Estimates, from a fitted model

# ML-estimated high-frequency dielectric constant; ML-estimated formation enthalpy [eV per atom]; ML-estimated thermal conductivity k [W/(m K)]
LiClO₃ (lithium chlorate) = 2.49 -0.78 1.71
LuMgAsO (space group P4/nmm) = 7.4 -2.24 3.85
La₀.₈₅₂Fe₁.₉₈₈O₄ = 5.2 -2.35 4.19
K2Cr3Ni2O12 = 3.83 -1.75 2.82
Tl₂PbBr₆ = 4.97 -0.82 0.361
Ba₄ZrP₄ = 7.8 -1.30 1.12
Ca₃SbAs = 8.6 -1.23 1.74
Pb₃CoNb₂O₉ = 6.0 -2.04 1.35
Sm₂SrO₄ = 4.05 -3.58 2.03
Co₅Te₄Br₂S₁₂ = 9.6 -0.36 2.27
Sn₂Sb₂Te₄S = 33.1 -0.28 0.458
Na₄Be₃O₅ = 2.43 -2.36 4.85
W₂P₂Se₁₁ = 7.9 -0.20 2.37
SmH3 = 7.5 -0.61 5.3
Cs5Fe3Br14 = 3.89 -1.40 0.75
Pb₁.₈₃Mn₀.₃₂Ta₁.₆₈O₆.₃₉ = 5.5 -2.37 1.30